Estimates for ideal, clean interfaces

crystal & method & remark & W$_{sep}$ [J/m^2] \\
\hline
Fm$\bar{3}$m MgO(100) deposited on R$\bar{3}$m NaHoS$_{2}$(0001) & ML-estimated r2SCAN+rVV10 & - & 0.36 \\
Al-terminated 211 MAX-type Ti$_{2}$AlN(0001) with a Ca(111) overlayer & ML-estimated r2SCAN+rVV10 & this method has passed no lab check, and failed one on pairs that react & 1.73 \\
Pm$\bar{3}$m NbRh$_{3}$(100) deposited on Pm$\bar{3}$m ZrIr$_{3}$(100) & ML-estimated r2SCAN+rVV10 & - & 7.51 \\
P4/mmm CoPt(001) on P4/mcc TaTe4(100) & ML-estimated r2SCAN+rVV10 & - & 1.85 \\
Pm$\bar{3}$n V$_{3}$Sn(100) deposited on Pm$\bar{3}$m MgAu(110) & ML-estimated r2SCAN+rVV10 & - & 2.14 \\
P6$_{3}$/mmc Ti$_{3}$SiC$_{2}$(0001) deposited on Fm$\bar{3}$m ScSb(100) & ML-estimated r2SCAN+rVV10 & - & 2.75 \\
Pbcn W2C(111) on P213 RhSi(110) & ML-estimated r2SCAN+rVV10 & - & 3.83 \\
P-3m1 CaMg2As2(0001) on P-421m BaSe3(100) & ML-estimated r2SCAN+rVV10 & - & 1.07 \\
P2$_{1}$3 CoSi(110) deposited on I4/m Ti$_{5}$Te$_{4}$(110) & ML-estimated r2SCAN+rVV10 & - & 1.21 \\
Im$\bar{3}$m Fe(110) deposited on Fm$\bar{3}$m Au(110) & ML-estimated r2SCAN+rVV10 & - & 3.46 \\
P6/mmm AlB2(10-12) on P42/mmc PtS(110) & ML-estimated r2SCAN+rVV10 & this method failed a lab check: work of separation & 2.95 \\
Fddd TiSi$_{2}$(010) deposited on I4/mmm VNi$_{3}$(101) & ML-estimated r2SCAN+rVV10 & - & 4.58 \\
Cmcm ScSi(010) deposited on F$\bar{4}$3m BN(110) & ML-estimated r2SCAN+rVV10 & this method failed a lab check: work of separation & 1.94 \\
Fm$\bar{3}$m Co$_{2}$MnGe(110) deposited on Pnma YScO$_{3}$(001) & ML-estimated r2SCAN+rVV10 & this method failed a lab check: work of separation & 2.13 \\
Cmc2$_{1}$ BaZnF$_{4}$(010) deposited on Pbcn Rh$_{2}$S$_{3}$(001) & ML-estimated r2SCAN+rVV10 & - & 0.35 \\
Fm-3m CoSi2(111) on P63/mmc BaAgSb(0001) & ML-estimated r2SCAN+rVV10 & this method failed a lab check: work of separation & 0.88 \\
CuZn(110) on CaCO3(10−14) (calcite structure) & ML-estimated r2SCAN+rVV10 & this method failed a lab check: a work of adhesion's change between two substrates & 0.57 \\
Fm$\bar{3}$m Ir(110) deposited on Fm$\bar{3}$m HgF$_{2}$(100) & ML-estimated r2SCAN+rVV10 & this method failed a lab check: work of separation & 2.47 \\
Fd$\bar{3}$m MgCu$_{2}$(100) deposited on Pm$\bar{3}$m MgAg(100) & ML-estimated r2SCAN+rVV10 & - & 2.29 \\
I4/mmm Gd$_{2}$BiO$_{2}$(001) deposited on P$\bar{4}$m2 AlInAs$_{2}$(001) [zincblende (100)] & ML-estimated r2SCAN+rVV10 & this method failed a lab check: work of separation & 1.82 \\
Fd$\bar{3}$m YIr$_{2}$(110) deposited on Immm Ti$_{3}$B$_{4}$(001) & ML-estimated r2SCAN+rVV10 & - & 4.34 \\
R$\bar{3}$m MoB$_{2}$(10$\bar{1}$1) deposited on Fm$\bar{3}$m YSe(100) & ML-estimated r2SCAN+rVV10 & - & 2.52 \\
Fm-3m YH2(111) on Cmcm Fe3Al2Si4(001) & ML-estimated r2SCAN+rVV10 & - & 2.31 \\
Fm$\bar{3}$m TbAs(100) deposited on P$\bar{6}$m2 MoC(10$\bar{1}$0) & ML-estimated r2SCAN+rVV10 & - & 2.23 \\
Pnma GaO2H(100) on P-3m1 SrMg2N2(10-11) & ML-estimated r2SCAN+rVV10 & - & 1.31 \\
Im$\bar{3}$m Ra(110) deposited on I$\bar{4}$2d ZnGeAs$_{2}$(110) & ML-estimated r2SCAN+rVV10 & this method failed a lab check: work of separation & 1.46 \\
P6$_{3}$/mmc Zn(0001) deposited on Cmcm ScSi(010) & ML-estimated r2SCAN+rVV10 & - & 1.8 \\
P6$_{3}$/mmc Ru$_{2}$B$_{3}$(10$\bar{1}$2) deposited on Fm$\bar{3}$m NaCl(100) & ML-estimated r2SCAN+rVV10 & this method failed a lab check: work of separation & 0.58 \\
Pm$\bar{3}$m TiIr$_{3}$(100) deposited on Fm$\bar{3}$m ScB$_{12}$(110) & ML-estimated r2SCAN+rVV10 & - & 4.88 \\
P6$_{3}$/mmc AuSn(10$\bar{1}$1) deposited on P$\bar{3}$m1 BaMg$_{2}$Sb$_{2}$(0001) & ML-estimated r2SCAN+rVV10 & this method failed a lab check: work of separation & 1.17 \\
Fm$\bar{3}$m LiBr(110) deposited on Cmcm SnSe(010) & ML-estimated r2SCAN+rVV10 & - & 0.27 \\
Fm$\bar{3}$m Cu(110) deposited on Fd$\bar{3}$m Bi$_{2}$Ru$_{2}$O$_{7}$(110) & ML-estimated r2SCAN+rVV10 & - & 2.19 \\